Approximate values from a learned model:

Zn<sub>3</sub>Zr<sub>2</sub>Y(103) surface [P4/mmm, no. 123] by ML-RPBE → ΔE_OH* (RPBE) -2.0 eV
SmCuPb [P63/mmc], (10-11) surface by an ML model of the study of adsorption in HSE06 (starting from r2SCAN's structures) → E<sub>ads</sub> of CO (HSE06) -1.5 eV